# ML estimates for known or invented materials (not simulated directly)

C27H33V3O5 (space group P1) by ML-r²SCAN -> r2SCAN band gap before spin-orbit correction 2.06 eV
As2BaMgSr (space group C2/m) by ML-r2SCAN+rVV10 -> c-axis electron effective mass 0.63 m_0